Estimates for ideal, clean interfaces

Compound	Theory	Remark	Work of separation [J/m2]
cubic BaSnO3 (100) grown on orthorhombic AlGaN2 (100) [wurtzite (11-20)]	ML-predicted r2SCAN+rVV10	-	2.17
F-43m ZnTe(100) on P63/mmc YCuO2(11-22)	ML-predicted r2SCAN+rVV10	-	0.86
P-6m2 MoP(10-10) on I213 Hg3S2Cl2(100)	ML-predicted r2SCAN+rVV10	this method failed a lab check: work of separation	0.99
Imm2 SrSi6N8(010) on I4/mmm Dy2O2Te(102)	ML-predicted r2SCAN+rVV10	-	1.3
Fm-3m NbN(100) on Fm-3m Co(110)	ML-predicted r2SCAN+rVV10	-	2.53
orthorhombic AlGaN2 (010) [wurtzite (10-10)] grown on orthorhombic CaSO4 (001)	ML-predicted r2SCAN+rVV10	-	0.55
Nb (110)–BaO-terminated BaSnO3 (001) (cubic perovskite type) interface	ML-predicted r2SCAN+rVV10	this method failed a lab check: a work of adhesion's change between two substrates	1.15
CsCl-type TbZn (110) grown on orthorhombic BaZnF4 (010)	ML-predicted r2SCAN+rVV10	this method failed a lab check: work of separation	0.92